Machine-learning estimates, not calculations

Substitutional Sc on the Hf sublattice beside a Cd atom occupying a Hf site in m-HfO2 was studied in surrogate HSE06 (remark: shallow levels aren't counted), where its E(0/-1) − E_VBM equals 0.86 eV.